Estimates, from a fitted model

For each compound: ML-estimated characteristic Debye temperature [K]; ML-estimated thermal conductivity [W/(m K)]; ML-estimated melting point [kelvins]; ML-estimated formation enthalpy [eV/atom]; ML-estimated bulk modulus [GPa]
Co3RhGe = 360 16 1352 -0.19 201
Zn0.5272Mn0.1757Co0.247Cu0.05 = 370 22 1137 -0.13 115
SrBi2Pd [Pnma, #62] = 180 11 1150 -0.67 58
Al3Ni = 530 46 1269 -0.41 113
Ba2CO4 = 250 2.1 1633 -2.7 60
LaGa4Si2Ir = 330 14 1409 -0.58 109
Ta2V0.68Si3.32 = 480 13 2149 -0.49 198
B3Ir = 490 27 1836 -0.14 275
Nb5Ga3B = 430 22 1946 -0.46 180
Sr2Te0.13CuW0.87O6 = 360 2.4 1924 -2.5 139
Sn3Rh2N6 = 450 20 1579 0.01 206
Hf0.29Ta0.71 = 200 19 2562 -0.04 152
SnB2Pt2 [Cc, #9] = 250 20 1356 -0.28 187
EuFe2Si2 [I4/mmm, #139] = 360 7.0 1568 -0.51 87
TbY2Mg2Tl5 = 190 15 1232 -0.41 56
PIrO4 = 420 15 1327 -1.7 107
CaGaP = 360 5.6 1386 -0.8 56
NbBi3Rh = 130 4.4 999 -0.21 71
In2AuS [Fm-3m] = 150 13 783 -0.34 56
Hf0.9Ti0.1O2 = 470 3.8 2418 -3.8 185
Na2Ta2PtO8 = 360 2.4 1574 -2.4 111
Sr2Mo3(PO)2 [I4/mmm] = 350 10 1835 -1.6 108
Ir2MnAl = 320 22 2032 -0.61 249
SO7 = 190 2.2 162 -0.22 6.3